Values estimated by a neural network for materials that may not exist

According to ML-r²SCAN and r²SCAN+rVV10, Tl5AgS8 in P-4 has an ε_inf of 9.
According to ML-r²SCAN, Y₂ZnS₄ in Pnma, orthorhombic has an ε_inf of 5.5.
According to ML-r²SCAN+U and HSE06, Tl₂RbSnF₇ in Imma, orthorhombic has an ε_inf of 2.5.
At the ML-r²SCAN+rVV10 and PBEsol+U level, germanium monotelluride in F4̄3m, cubic shows an ε_inf of 22.
At the ML-r²SCAN and r²SCAN+rVV10 level, Na₆Cd₃Pb₃Se₄S₈ in I4̄, tetragonal shows an ε_inf of 5.5.
According to ML-r²SCAN and r²SCAN+rVV10, In₂AlAsS₃ in Cm, monoclinic has an ε_inf of 6.3.
At the ML-r²SCAN level, Pd₃Ga₂O₉ in C2/m, monoclinic shows an ε_∞ (r2SCAN) of 7.0.
According to ML-HSE06, La₄MnS₇ in Imm2, orthorhombic has an ε_inf of 6.4.
At the ML-HSE06 level, C₁₂H₁₀CrO₆ in P2₁, monoclinic shows an ε_inf of 2.8.
At the ML-HSE06, on the structure from r²SCAN+U level, Ce₃HfO₈ in C2/c, monoclinic shows an ε_inf of 5.4.
According to ML-HSE06, Ba₆Te₃Se₂S in C2/m, monoclinic has an ε_inf of 5.0.
At the ML-r²SCAN level, RuNb₂O₆ in P2₁2₁2₁, orthorhombic shows an ε_∞ (r2SCAN) of 10.
According to ML-HSE06, CdZn₃₁O₁₆Se₁₆ in C2, monoclinic has an ε_inf of 5.3.
According to ML-r²SCAN, LiCuIn₂Te₄ in I4̄2m, tetragonal has an ε_∞ (r2SCAN) of 9.
At the ML-HSE06 level, CuInAl4Se8 in C2 shows an ε_inf of 5.9.
According to ML-HSE06, AgInY₄Te₈ in C2, monoclinic has an ε_inf of 8.
According to ML-r²SCAN, NaBa₄Be₂Zr₂B₆O₁₈Cl₃ in P4₂nm, tetragonal has an ε_inf of 3.0.
At the ML-HSE06 level, BaPbZr₂S₆ in P2₁/m, monoclinic shows an ε_inf of 7.9.
According to ML-r²SCAN, schafarzikite-type CoSb₂O₄ has an ε_inf of 4.9.
At the ML-r²SCAN level, Mg3CdGa8O16 in P-4m2 shows an ε_∞ (r2SCAN) of 3.6.
At the ML-r²SCAN level, BaSr₂(PO₄)₂ in R3̄m, rhombohedral shows an ε_∞ (r2SCAN) of 3.0.
At the ML-HSE06 level, MgGe4N6 in C2/m shows an ε_inf of 4.6.
According to ML-HSE06, KBaHf₆N₉ in P312, trigonal has an ε_inf of 6.3.
According to ML-r²SCAN, ScTaPt₂Sn₂ in Pmn2₁, orthorhombic has an ε_inf of 17.
At the ML-HSE06 level, Sr3ZnNb2O9 in C2/m shows an ε_inf of 4.2.
According to ML-HSE06, SnSiSe4 in P-42c has an ε_inf of 6.5.
According to ML-HSE06, on the structure from r²SCAN+U, NaFeAl₄O₈ in P2/m, monoclinic has an ε_inf of 3.2.
According to ML-HSE06, Rb₂CdSnTe₄ in I4̄2m, tetragonal has an ε_inf of 6.3.
At the ML-HSE06 level, C₂₂H₄₀N₂O₄ in P1̄, triclinic shows an ε_inf of 2.5.
At the ML-r²SCAN level, Ba₂Mn₂O₅ in I4₁/amd, tetragonal shows an ε_inf of 5.3.
According to ML-HSE06, on the structure from r²SCAN, orthorhombic GdMn₂O₅ has a HSE06 electronic dielectric constant of 5.3.
At the ML-r²SCANh level, YCuMo₂O₈ in P1, triclinic shows an ε_inf of 5.1.